monoclinic Ag1 Cu1 In2 Se2 Te2 (C2) by ML-r²SCAN+rVV10 => G-modulus 16.8 GPa
monoclinic Al1 Ge1 P1 Sr2 (P2_1/m), Nb atom occupying a Ge lattice site, in the growth that favours it most by ML-r²SCAN+rVV10 with HSE06 band edges (remark: further charges may be stable) => formation energy with the Fermi level at midgap 2.95 eV
BeP2 (C2/c), O on P's site by ML-r²SCAN with HSE06 band edges (remark: further charges may be stable) => charge-state transition level (+1/0) referenced to the VBM 0.33 eV
Pm-3m Ca3SnO(110) on I-4 ZnIn2Se4(001), fit 2 by ML-r²SCAN+rVV10 with HSE06 band edges => VBM of the film relative to the substrate 2.02 eV
amorphous Ge9Se66Si6Te19 by ML-HSE (remark: a learned potential made the glass) => predicted band gap (tail states excluded) 1.95 eV
triclinic Mo2 Na2 O7 (P-1), Na vacancy defect by ML-r²SCAN with HSE06 band edges (remark: further charges may be stable) => charge-state transition level (0/-1) referenced to the VBM 1.33 eV
amorphous AlHfBaOxNy (Al:Hf:Ba = 84:11:5, O:N = 59:41) by ML-r²SCAN+rVV10 (remark: a learned potential made the glass) => formation energy relative to the pure elements -2.45 eV/atom
tetragonal Ba4 Ca3 S13 Sn2 Sr3 (I4) by ML-HSE => predicted band gap E_g 1.54 eV
CoGa3/SiGe(110) Schottky contact by ML-r²SCAN with HSE06 band edges (remark: this method failed a lab check) => φ_Bn 0.72 eV
rhombohedral Ba2 Ni3 Sb3 Si2 (R3m) by ML-r²SCAN+rVV10 => predicted band gap E_g 0.00 eV
monoclinic Cu2 Ga3 Sn3 (C2/m) by ML-r²SCAN => bulk modulus 67 GPa
rhombohedral Mo1 Nb4 S1 Se9 (R3m) by ML-r²SCAN => intrinsic resistivity at 300 K 141 μΩ·cm